Surrogate-model predictions

When Sn at a site normally held by Hf immediately neighbouring substitutional Y on the Hf site in HfO2 [Pca21] is calculated with ML-predicted HSE06, the fixed-charge binding energy (q = -1) is 0.07 eV.